crystal, symmetry, theory, result
GaHoKHSe3, P-1, ML-r2SCAN+rVV10 and r2SCAN, effective mass of the electron polaron 1.06 m0
Y2V4Cr21Ge8, Cmc21, ML-DFT (r2SCAN), estimated band-gap energy (incl. SOC) 0.00 eV
UTe3Si2, C2/m, ML-r2SCAN+rVV10, abs((N_↑ − N_↓)/(N_↑ + N_↓)) at EF 2.8 %
Zn5Pd, Cmmm, ML-DFT (r2SCAN), Debye characteristic temperature 292 K
MoMn2MgBa4O12, C2/c, ML-r2SCAN+U and HSE06, birefringence Δn 0.146
LuFeAs2O8, I-4m2, ML-r2SCAN+U shifted to the HSE06 gap, Abbe number 19.9
In2CdS3, P3m1, "an ML model of an independent-particle absorption spectrum (r2SCAN, shifted to HSE06's gap)", refractive index at a wavelength of 589 nm 2.82
Au2Mn2GeSi, P-6m2, ML-DFT (r2SCAN), (ρλ)_max (worst transport axis) 23.5 ×10⁻¹⁶ Ω m²
CuMnNiLa, R3m, ML-DFT (r2SCAN), formation energy with SOC -0.15 eV per atom
AlPrTe2, R3m, ML-r2SCAN+rVV10, cohesive energy including spin-orbit coupling 4.18 eV per atom
SnAgBa2, Fm-3m, ML-DFT (r2SCAN), R at λ = 650 nm 45.3 %
In2Sc9Sb, P4/mmm, ML-DFT (r2SCAN), ratio of absorption cross-section to particle volume for a small sphere suspended in water at wavelengths of 400 to 700 nm 21.8 μm²/μm³